{"compound": "LaPb3 on BP(110)", "method": "ML-r2SCAN", "interface energy [J/m²]": 1.07}
{"compound": "film of SrMoO4 (001) on LiCoO2 (0001)", "method": "ML-r²SCAN+rVV10 with HSE06 band edges", "valence offset (film less substrate) [eV]": -2.81}
{"compound": "monoclinic BaB4N5H", "space_group": "P2_1/c, No. 14", "system": "(010)-oriented surface, from the bulk band edges", "method": "ML-HSE06", "ionization potential [eV]": 4.93}
{"compound": "ZnxCd1−xSe (x = 0.1875)/Al0.625Ga0.375As0.4375Sb0.5625 heterojunction (substrate: InP(001))", "method": "ML-HSE06 + spin-orbit coupling", "remark": "this method failed a lab check", "hole barrier from the first layer into the second [eV]": -1.06}
{"compound": "trigonal LaScSO6", "space_group": "P312, No. 149", "system": "temperature: 300", "method": "ML-r2SCAN", "mean lattice thermal conductivity with one isotope of each element at 300 K by the Boltzmann equation in r2SCAN [W/(m K)]": 4.7}
{"compound": "Pt (111) bonded to MgO (110)", "method": "ML-r²SCAN+rVV10 with HSE06 band edges", "electron barrier [eV]": 3.63}
{"compound": "triclinic In6IrBr10", "space_group": "P-1, No. 2", "system": "(001)-oriented surface, from the bulk band edges", "method": "ML-r²SCAN+rVV10", "ionization potential [eV]": 5.74}
{"compound": "ZrMg", "space_group": "P3m1", "method": "ML-r2SCAN", "predicted band gap [eV]": 0.00}